# Approximate values from a learned model for known or invented materials

- Sc2O2S (No. 194): ML-r2SCAN+rVV10 modulus of rigidity 81 GPa
- Zr2Nb4In3C3 (C2/c), Nb migration by the vacancy mechanism, path: the easiest: ML-r2SCAN on a learned potential's paths diffusion barrier 4.13 eV
- Hg4B6O12S (No. 217): ML-DFT-r2SCAN average linear thermal expansion coefficient at room temperature 5.5 10⁻⁶/K
- PtTeS4 (No. 12): ML-r2SCAN+rVV10 (remark: without LO-TO splitting) highest Γ-point phonon frequency 343 cm-1
- SrLa3Mn3SnO12 (No. 2): ML-r2SCAN+U enthalpy of formation -2.88 eV/atom
- ScPt/O-terminated diamond(111): ML-DFT-r2SCAN areal energy density of the interface -6.34 J m-2
- Fe3CoB3(110) surface (No. 63): ML-DFT-r2SCAN specific surface energy 2.71 J m-2
- amorphous H52Si31C11N6 at 2.214 g/cm³: ML-r2SCAN+rVV10 (remark: a learned potential made the glass) elastic modulus (E) 101 GPa
- Zn2CeAg2S5 (No. 12): ML-r2SCAN+rVV10 bulk modulus 62 GPa
- AcCl3 (No. 176), Hf replacing Ac: ML-r2SCAN+rVV10 with HSE06 band edges (remark: further charges may be stable) (+/0) thermodynamic transition level above the valence band edge 3.93 eV
- ZnIn15As15S (R3m): ML-HSEsol estimated E_gap 0.42 eV
- a-As26Sb8Te58Si8: an ML model of a learned potential ρ 5.27 g/cc
- KInSb (No. 164): ML-r2SCAN+rVV10 enthalpy of formation -0.42 eV/atom
- GaSb/Hg0.5Mg0.5Se heterostructure grown on InP(001): ML-HSE06 + SOC (remark: this method failed a lab check) valence band offset (GaSb relative to Hg0.5Mg0.5Se) 1.55 eV
- PrO(NO3) (No. 54): ML-DFT-r2SCAN low-frequency dielectric constant 9.8
- a-Ge14Se80Te6: an ML model of a learned potential ρ 4.14 g/cc
- Cu2MnI4 (I-42m): ML-r2SCAN+rVV10 average lattice thermal conductivity κ_L at room temperature without isotope scattering (Boltzmann transport equation, r2SCAN) 1.43 W/m-K
- YGe(111) (Cmcm)/Ba3Nb2O8(01-12) (R-3m) interface, lattice match 2: ML-r2SCAN+rVV10 (remark: this method failed a lab check) interfacial work of separation 0.98 J m-2
- PtBi2/ZnO(10-10): ML-DFT-r2SCAN areal energy density of the interface 1.17 J m-2
- Al0.125Ga0.875As0.875Sb0.125/AlAs0.5625Sb0.4375 heterostructure grown on InP(001): ML-HSE06 + SOC (remark: this method failed a lab check) conduction band offset (AlAs0.5625Sb0.4375 relative to Al0.125Ga0.875As0.875Sb0.125) 0.51 eV
- amorphous Mg47Si39Mn14 oxide: ML-DFT-r2SCAN (remark: a learned potential made the glass) estimated gap with tail states 3.15 eV
- Cs3SrAg2(SCN)7 (I-42m): ML-DFT-r2SCAN hole mass 7.0 m0
- Ca2Mg8Sn2O15 (C2), (100) surface, from the bulk band edges: ML-DFT-HSE06 ionization energy 5.82 eV
- ordered LiGe0.5Si0.5S2 (No. 121): ML-DFT-r2SCAN enthalpy of formation -0.91 eV/atom